crystal, space group, system, method, remark, formation energy ΔEf with the Fermi level at the center of the bandgap [eV]
strontium sulfate, No. 62, "H interstitial defect (H_i), at the allowed chemical potentials that minimize its formation energy", ML-r2SCAN with HSE06 band edges, further charges may be stable, 1.9
ordered In0.75Ga0.25Sb, No. 121, "vacant Ga site (VGa), at the allowed chemical potentials that minimize its formation energy", ML-r2SCAN+rVV10 with HSE06 band edges, further charges may be stable, 1.9
Cu2MgSiTeSe3, No. 8, "Ni at the Cu position (NiCu), at the allowed chemical potentials that minimize its formation energy", ML-r2SCAN with HSE06 band edges, further charges may be stable, 1.1
Ca5ZnS6, No. 12, "vacant S site (VS), at the allowed chemical potentials that minimize its formation energy", ML-r2SCAN with HSE06 band edges, further charges may be stable, 1.7